Surrogate-model predictions

{"compound": "cubic BN", "system": "Zn on B's site next to interstitial Na", "method": "estimated HSE06", "binding energy (attraction positive) for Zn_B(-1) + Na_i(+1) → Zn_B–Na_i(0) [eV]": 1.15}